GaSb/In0.6875Ga0.3125As0.5625Sb0.4375 heterojunction, (110) orientation, at the in-plane lattice constant of GaSb / ML-HSE06 + SOC (remark: this method failed a lab check) / CBO (In0.6875Ga0.3125As0.5625Sb0.4375 relative to GaSb) -0.64 eV
Si1−xGex (x = 0.71875)/Si1−xGex (x = 0.875) heterojunction, (001) orientation, at the in-plane lattice constant of Ge / ML-HSE06 + SOC (remark: this method failed a lab check) / CBO (Si0.125Ge0.875 relative to Si0.28125Ge0.71875) 0.13 eV
Zn0.0625Cd0.5625Mg0.375Te/In0.0625Al0.9375As0.125Sb0.875 on AlP0.25Sb0.75(001) / ML-HSE06 + SOC (remark: this method failed a lab check) / CBO (In0.0625Al0.9375As0.125Sb0.875 relative to Zn0.0625Cd0.5625Mg0.375Te) 0.11 eV
InxGa1−xAs (x = 0.4375)/InAs1−xPx (x = 0.9375) heterojunction, (110) orientation, at the in-plane lattice constant of InP / ML-HSE06 + SOC (remark: this method failed a lab check) / CBO (InAs0.0625P0.9375 relative to In0.4375Ga0.5625As) 0.29 eV
GaAs1−xSbx (x = 0.5)/InxAl1−xAs (x = 0.125) heterojunction, (001) orientation, at the in-plane lattice constant of AlAs0.5P0.5 / ML-HSE06 + SOC (remark: this method failed a lab check) / CBO (In0.125Al0.875As relative to GaAs0.5Sb0.5) -0.17 eV
ZnS1−xSex (x = 0.75)/AlAs1−xPx (x = 0.6875) heterojunction, (001) orientation, at the in-plane lattice constant of GaAs / ML-HSE06 + SOC (remark: this method failed a lab check) / CBO (AlAs0.3125P0.6875 relative to ZnS0.25Se0.75) -0.19 eV
Hg0.6875Mg0.3125Se/AlP0.125Sb0.875 on In0.5625Al0.4375As(001) / ML-HSE06 + SOC (remark: this method failed a lab check) / CBO (AlP0.125Sb0.875 relative to Hg0.6875Mg0.3125Se) 1.34 eV
In0.5Al0.5As0.875P0.125/InxGa1−xAs (x = 0.375) heterojunction, (001) orientation, at the in-plane lattice constant of InP / ML-HSE06 + SOC (remark: this method failed a lab check) / CBO (In0.375Ga0.625As relative to In0.5Al0.5As0.875P0.125) -0.56 eV
In0.125Ga0.875As0.3125P0.6875/GaP on In0.5625Ga0.4375P(001) / ML-HSE06 + SOC (remark: this method failed a lab check) / CBO (GaP relative to In0.125Ga0.875As0.3125P0.6875) -0.18 eV
GaSb/Al0.8125Ga0.1875Sb on In0.3125Ga0.6875Sb(001) / ML-HSE06 + SOC (remark: this method failed a lab check) / CBO (Al0.8125Ga0.1875Sb relative to GaSb) 0.57 eV
Si/Si0.0625Ge0.90625Sn0.03125 heterojunction, (001) orientation, at the in-plane lattice constant of InP / ML-HSE06 + SOC (remark: this method failed a lab check) / CBO (Si0.0625Ge0.90625Sn0.03125 relative to Si) 0.42 eV
AlAs0.625P0.375/Ge0.96875Sn0.03125 on Si0.25Ge0.75(001) / ML-HSE06 + SOC (remark: this method failed a lab check) / CBO (Ge0.96875Sn0.03125 relative to AlAs0.625P0.375) 0.21 eV
Si1−xGex (x = 0.59375)/Si1−xGex (x = 0.65625) heterojunction, (001) orientation, at the in-plane lattice constant of Si0.5Ge0.5 / ML-HSE06 + SOC (remark: this method failed a lab check) / CBO (Si0.34375Ge0.65625 relative to Si0.40625Ge0.59375) 0.04 eV
InxAl1−xAs (x = 0.4375)/Al0.5Ga0.5As0.75Sb0.25 heterojunction, (001) orientation, at the in-plane lattice constant of GaAs / ML-HSE06 + SOC (remark: this method failed a lab check) / CBO (Al0.5Ga0.5As0.75Sb0.25 relative to In0.4375Al0.5625As) 0.14 eV
InxAl1−xN (x = 0.375)/MgxZn1−xO (x = 0.375) heterojunction, (0001) orientation, at the in-plane lattice constant of AlN / ML-HSE06 + SOC (remark: this method failed a lab check) / CBO (Mg0.375Zn0.625O relative to In0.375Al0.625N) 0.61 eV
Al0.1875Ga0.8125N/Mg0.375Cd0.125Zn0.5O on AlN(0001) / ML-HSE06 + SOC (remark: this method failed a lab check) / CBO (Mg0.375Cd0.125Zn0.5O relative to Al0.1875Ga0.8125N) -0.51 eV
In0.625Al0.1875Ga0.1875As/GaP on InP(001) / ML-HSE06 + SOC (remark: this method failed a lab check) / CBO (GaP relative to In0.625Al0.1875Ga0.1875As) 0.21 eV
In0.5625Al0.1875Ga0.25As/InxAl1−xAs (x = 0.1875) heterojunction, (110) orientation, at the in-plane lattice constant of Ge / ML-HSE06 + SOC (remark: this method failed a lab check) / CBO (In0.1875Al0.8125As relative to In0.5625Al0.1875Ga0.25As) 0.28 eV
InxGa1−xAs (x = 0.8125)/InxAl1−xAs (x = 0.75) heterojunction, (001) orientation, at the in-plane lattice constant of GaSb / ML-HSE06 + SOC (remark: this method failed a lab check) / CBO (In0.75Al0.25As relative to In0.8125Ga0.1875As) 0.32 eV
In0.3125Al0.6875As0.3125Sb0.6875/GaAs1−xSbx (x = 0.8125) heterojunction, (001) orientation, at the in-plane lattice constant of In0.375Al0.625As / ML-HSE06 + SOC (remark: this method failed a lab check) / CBO (GaAs0.1875Sb0.8125 relative to In0.3125Al0.6875As0.3125Sb0.6875) -0.10 eV
In0.375Ga0.625As0.9375Sb0.0625/Si0.8125Ge0.1875 on Ge(110) / ML-HSE06 + SOC (remark: this method failed a lab check) / CBO (Si0.8125Ge0.1875 relative to In0.375Ga0.625As0.9375Sb0.0625) -0.03 eV
InAs1−xPx (x = 0.8125)/InxAl1−xAs (x = 0.3125) heterojunction, (001) orientation, at the in-plane lattice constant of InP / ML-HSE06 + SOC (remark: this method failed a lab check) / CBO (In0.3125Al0.6875As relative to InAs0.1875P0.8125) 0.59 eV
Si0.9375Ge0.03125Sn0.03125/GaAs0.3125P0.4375Sb0.25 on Ge(001) / ML-HSE06 + SOC (remark: this method failed a lab check) / CBO (GaAs0.3125P0.4375Sb0.25 relative to Si0.9375Ge0.03125Sn0.03125) 0.84 eV
GaAs1−xPx (x = 0.8125)/In0.125Al0.125Ga0.75P heterojunction, (001) orientation, at the in-plane lattice constant of GaAs / ML-HSE06 + SOC (remark: this method failed a lab check) / CBO (In0.125Al0.125Ga0.75P relative to GaAs0.1875P0.8125) 0.00 eV